Approximate values: calculated results with some random noise added.

Evaluating the binding energy E<sub>b</sub> for neutral defects (energy released on pairing) for an aluminum substitutional paired with an indium substitutional in diamond cubic silicon (Fd-3m) with approximate DFT-HSE06 gives about 0.86 eV.
For F on O's site next to F on O's site in rutile GeO2 (P42/mnm), the binding energy E<sub>b</sub> for neutral defects (energy released on pairing) expected from approximate DFT-HSE06 is about -0.6 eV.
If approximate DFT-HSE06 is used for a magnesium-on-gallium substitution paired with a magnesium-on-gallium substitution in alpha-gallium(III) nitride, the resulting binding energy E<sub>b</sub> for neutral defects (energy released on pairing) is -0.1 eV.
Entry for an aluminum-on-magnesium substitution paired with an oxygen-site vacancy in rock salt magnesia: approximate DFT-HSE06 binding energy E<sub>b</sub> for neutral defects (energy released on pairing) = about 0.5 eV.
The binding energy E<sub>b</sub> for neutral defects (energy released on pairing) for a nitrogen-on-oxygen substitution paired with an aluminum-site vacancy in alpha-aluminium oxide (remark: N_O–v_Al can rearrange into a lower defect; v_Al can rearrange into a lower defect), according to approximate DFT-HSE06, is about 4.0 eV.
The approximate DFT-HSE06 prediction for the binding energy E<sub>b</sub> for neutral defects (energy released on pairing) of an aluminum-on-zinc substitution paired with an aluminum-on-zinc substitution in IGZO (P2/m, an ordered alloy) is -0.87 eV.
For O on N's site next to interstitial H in h-BN (P63/mmc), approximate DFT-HSE06 gives the binding energy E<sub>b</sub> for neutral defects (energy released on pairing) as 4.36 eV.
We report the approximate DFT-HSE06 binding energy E<sub>b</sub> for neutral defects (energy released on pairing) for C on O's site next to Ga on Al's site in alpha-Al2O3 (R-3c) as about 0.39 eV.
With exchange and correlation described by approximate DFT-HSE06, the binding energy E<sub>b</sub> for neutral defects (energy released on pairing) for a cadmium-on-indium substitution paired with an indium-site vacancy in zinc blende indium(III) phosphide (remark: Cd_In–v_In(0) can rearrange into a lower defect; the host may rearrange around Cd_In–v_In(0); Cd_In–v_In can rearrange into a lower defect; v_In(0) can rearrange into a lower defect; the host may rearrange around v_In(0); v_In can rearrange into a lower defect) is 2.07 eV.
Within approximate DFT-HSE06, the binding energy E<sub>b</sub> for neutral defects (energy released on pairing) for a carbon-on-gallium substitution paired with hydrogen in an interstitial position in hexagonal gallium(III) nitride comes to about 3.86 eV.
The short answer is that the approximate DFT-HSE06 binding energy E<sub>b</sub> for neutral defects (energy released on pairing) for a gallium substitutional paired with a platinum substitutional in silicon-I is 1.42 eV.
The short answer is that the approximate DFT-HSE06 binding energy E<sub>b</sub> for neutral defects (energy released on pairing) for a fluorine-on-oxygen substitution paired with a sulfur-on-oxygen substitution in alpha-quartz silicon dioxide (remark: the host may rearrange around F_O(0)) is 0.2 eV.
Approximate DFT-HSE06 binding energy E<sub>b</sub> for neutral defects (energy released on pairing) for an aluminum-on-gallium substitution paired with a chlorine-on-oxygen substitution in β-gallia: 0.47 eV.
Checked the approximate DFT-HSE06 binding energy E<sub>b</sub> for neutral defects (energy released on pairing) for an indium-on-gallium substitution paired with an oxygen-on-nitrogen substitution in wurtzite gallium(III) nitride and got about -0.13 eV.
In this work, the binding energy E<sub>b</sub> for neutral defects (energy released on pairing) for a tin-site vacancy paired with hydrogen in an interstitial position in tetragonal stannous oxide at the approximate DFT-HSE06 level is about 2.3 eV.
Here the binding energy E<sub>b</sub> for neutral defects (energy released on pairing) for Al on Ga's site next to Al on Ga's site in InGaZnO4 (P2/m, an ordered alloy) is given by approximate DFT-HSE06 as -0.07 eV.
Note that the approximate DFT-HSE06 binding energy E<sub>b</sub> for neutral defects (energy released on pairing) for a carbon-on-oxygen substitution paired with hydrogen in an interstitial position in c-indium sesquioxide is 0.97 eV.
Evaluating the binding energy E<sub>b</sub> for neutral defects (energy released on pairing) for Ge on Ga's site next to In on Ga's site in wurtzite GaN (P63mc) with approximate DFT-HSE06 gives 0.32 eV.
